Output of a DFT surrogate for real and hypothetical materials

| compound | space group | method | K_0 [GPa] |
|---|---|---|---|
| SrNi2Ga2 | P4/nmm | ML-r2SCAN meta-GGA | 85 |
| BaNi4TlN4 | Cmmm | ML-r2SCAN meta-GGA | 85 |
| Pt2Mo6Mn9Ta4 | #166 | ML-r2SCAN meta-GGA | 175 |
| RuSiO4 | #4 | ML-r2SCAN meta-GGA | 156 |
| InRbAg2PdTe3 | Pnma | ML-r²SCAN+rVV10 | 35.0 |
| Zn2Cu3Sr | #63 | ML-DFT (PBEsol) | 79 |
| Ge3N4 | Fd-3m | ML-r²SCAN+rVV10 | 254 |
| RbAl11O18H2 | #9 | ML-r2SCAN meta-GGA | 129 |
| Al3Zn10Sn15Ge10Ir2 | #55 | ML-r2SCAN meta-GGA | 66 |
| ZrEr2SeTe4 | #62 | ML-r2SCAN meta-GGA | 55 |
| La2MgSb | Fm-3m | ML-r2SCAN meta-GGA | 47.7 |
| Ni7Ga2O10 | P2/m | ML-r²SCAN+U | 201 |
| Ga2Cd2Sr | #224 | ML-r2SCAN meta-GGA | 51.4 |
| V4EuBa7N12 | #71 | ML-r2SCAN meta-GGA | 79 |
| MoPbO4 | #141 | ML-r2SCAN meta-GGA | 66 |
| CdAu5Si | #8 | ML-r2SCAN meta-GGA | 118 |